Machine-learning estimates, not calculations

| Formula | Method | Remark | Work of separation [J/m²] |
|---|---|---|---|
| α-MoB(001) with a fcc Pt(100) overlayer | ML-predicted r2SCAN+rVV10 | - | 4.8 |
| orthorhombic ScAlN₂(010) [wurtzite (10-10)] with an orthorhombic Pt₂Ge₃(201) overlayer | ML-predicted r2SCAN+rVV10 | this method failed a lab check: work of separation | 2.4 |